Estimates from a network trained on simulations for possibly hypothetical materials (not simulated directly)

PbTi on amorphous HfO2 with 7 O/nm² between them; ML-r²SCAN (remark: a learned potential made the glass; this method failed a lab check); effective work function 4.11 eV
SnSbTeSI (space group R-3m), (10-11) surface; ML-r²SCAN+rVV10; surface energy 0.28 J/m2